# Machine-learning estimates for possibly hypothetical materials (not calculations)

With ML-r2SCAN meta-GGA, we obtain for orthorhombic Nb20Tc3Ni8B24Rh (Pmmm) an electron-phonon resistivity at 300 K of 52 μΩ cm.
With ML-DFT (PBEsol), we obtain for monoclinic Hf4Ta6V5Bi6N9 (C2/m) an electron-phonon resistivity at 300 K of 52 μΩ cm.
Calculations on tetragonal Y2Ti6Cu2AgIr2 (P4/mbm) with ML-r2SCAN meta-GGA yield an electron-phonon resistivity at 300 K of 101 μΩ cm.
With ML-r2SCAN meta-GGA, we obtain for tetragonal Sn5SbTe4 (I4/m) an electron-phonon resistivity at 300 K of 49 μΩ cm.
With ML-DFT (PBEsol), we obtain for triclinic Mg6Sc3TaN5 (P-1) an electron-phonon resistivity at 300 K of 18.7 μΩ cm.
Calculations on tetragonal LuAg4 (I4/m) with ML-r2SCAN meta-GGA yield an electron-phonon resistivity at 300 K of 8.4 μΩ cm.
With ML-r2SCAN meta-GGA, we obtain for monoclinic Cr3N2 (C2/m) an electron-phonon resistivity at 300 K of 80 μΩ cm.
Calculations on monoclinic Th5Co2 (C2/c) with ML-r2SCAN meta-GGA yield an electron-phonon resistivity at 300 K of 149 μΩ cm.
With ML-PBEsol + spin-orbit coupling, we obtain for rhombohedral Mg6IrZn12 (R-3) an electron-phonon resistivity at 300 K of 21.2 μΩ cm.
With ML-r2SCAN meta-GGA, we obtain for orthorhombic Al5N (Cmmm) an electron-phonon resistivity at 300 K of 9.2 μΩ cm.
With ML-r2SCAN meta-GGA, we obtain for rhombohedral La2Zr8Sc5N12 (R3m) an electron-phonon resistivity at 300 K of 49 μΩ cm.
With ML-r2SCAN meta-GGA, we obtain for orthorhombic Hf3FeO (Cmcm) an electron-phonon resistivity at 300 K of 82 μΩ cm.